Learned estimates of DFT results for possibly hypothetical materials (not first-principles results).

At the ML-r²SCAN, quasi-harmonic to first order level, Ta2Mn3V3Ga4C4 (space group I-4) shows a r²SCAN orientation-averaged coefficient of linear thermal expansion at 300 K of 8.3 ×10⁻⁶ K⁻¹.